Surrogate-model predictions

compound & symmetry & case & functional & remark & result \\
\hline
monoclinic Ga2O3 & - & Be at an interstitial site next to Te at a site normally held by O & ML-HSE06 & - & binding energy (positive if they attract) (Fermi level at the host's own trapped hole's level) -1.62 eV \\
monoclinic HfO2 & - & one In atom in place of a host Hf atom immediately neighbouring one Fe atom in place of a host Hf atom & ML-predicted HSE06 & shallow levels aren't counted & transition level for -2/-3 relative to the VBM 3.63 eV \\
zinc-blende GaAs & - & Be on Ga's site next to F on As's site & ML-HSE06 & - & binding energy (attraction positive) for Be_Ga(-1) + F_As(0) → Be_Ga–F_As(-1) 0.52 eV \\
MgO & Fm-3m & Sn substituting for Mg directly beside one Sn atom in place of a host Mg atom & ML-HSE06 & shallow levels aren't counted & +4/+2 thermodynamic level (from VBM) 3.5 eV \\
beta-Si3N4 & - & complex of manganese on the silicon site and tin on the silicon site & ML-HSE06 & - & fixed-charge binding energy (q = +1) 0.12 eV \\
zinc-blende ZnTe & - & nearest-neighbor pair of a N interstitial and W substituting for Zn & ML-predicted HSE06 & - & binding energy (positive if they attract) (W_Zn(+2) + N_i(-1) → W_Zn–N_i(+1)) 1.22 eV \\
bulk 2H-WSe2 & - & Cl on Se's site next to La on W's site & ML-estimated HSE06 & shallow levels aren't counted & CBM-referenced depth of ε(0/-1) 0.83 eV \\
BN & F-43m & Si_B-Li_i complex & ML-HSE06 & - & binding energy for Si_B(+1) + Li_i(+1) → Si_B–Li_i(+2) -0.57 eV \\